Estimated by a model fitted to DFT

According to estimated DFT-HSE06, a nearest-neighbor Cl_i–Te_O pair in bixbyite In2O3 (Ia-3) has a binding energy Eb ((Te_O-Cl_i)^7+ formed from Te_O^6+ + Cl_i^1+, energy released on pairing) of -1.43 eV.
At the ML-DFT-HSE06 level, P on O's site next to Sr on Zr's site in monoclinic ZrO2 (P21/c) shows a binding energy Eb ((P_O-Sr_Zr)^0 formed from P_O^2+ + Sr_Zr^2-, energy released on pairing) of 1.46 eV.
At the surrogate DFT-HSE06 level, a nearest-neighbor S_O–Ge_Zn pair in InGaZnO4 (P2/m) (ordered alloy structure) shows a binding energy Eb ((Ge_Zn-S_O)^6+ formed from Ge_Zn^2+ + S_O^4+, energy released on pairing) of -2.35 eV.
At the ML-predicted DFT-HSE06 level, a nearest-neighbor Si_i–Sc_Si pair in α-quartz SiO2 shows a binding energy Eb (neutral defects, energy released on pairing) of 4.94 eV.
At the ML-predicted DFT-HSE06 level, a nearest-neighbor Na_Ge–Hf_Ge pair in alpha-quartz GeO2 (P3121) shows a binding energy Eb ((Hf_Ge-Na_Ge)^3- formed from Hf_Ge^0 + Na_Ge^3-, energy released on pairing) of 0.25 eV.
At the surrogate DFT-HSE06 level, a nearest-neighbor N_i–S_Si pair in 4H-SiC (P63mc) shows a binding energy Eb ((S_Si-N_i)^0 formed from S_Si^1+ + N_i^1-, energy released on pairing) of 1.85 eV.
At the surrogate DFT-HSE06 level, Te on S's site next to Ti on W's site in 2H-WS2 (P63/mmc) shows a binding energy Eb (p-type limit, EF = Ev, energy released on pairing) of 0.28 eV.
According to ML-estimated DFT-HSE06, Ga on Al's site next to interstitial K in wurtzite AlN (P63mc) has a binding energy Eb ((Ga_Al-K_i)^1+ formed from Ga_Al^0 + K_i^1+, energy released on pairing) of 0.1 eV.
According to ML-predicted DFT-HSE06, Sb on Sn's site next to interstitial H in α-SnO (P4/nmm) has a binding energy Eb (EF = Ev + Eg/2, energy released on pairing) of -0.15 eV.
At the surrogate DFT-HSE06 level, a nearest-neighbor C_i–Nb_Hf pair in polar orthorhombic HfO2 (Pca21) shows a binding energy Eb ((Nb_Hf-C_i)^2- formed from Nb_Hf^0 + C_i^2-, energy released on pairing) of 0.93 eV.
According to surrogate DFT-HSE06, a nearest-neighbor Pt_Si–Pd_Si pair in diamond cubic Si has a binding energy Eb ((Pd_Si-Pt_Si)^2+ formed from Pd_Si^1+ + Pt_Si^1+, energy released on pairing) of 0.8 eV.
At the ML-estimated DFT-HSE06 level, a nearest-neighbor In_Mo–F_S pair in 2H-MoS2 (P63/mmc) shows a binding energy Eb ((F_S-In_Mo)^1- formed from F_S^1+ + In_Mo^2-, energy released on pairing) of 1.68 eV.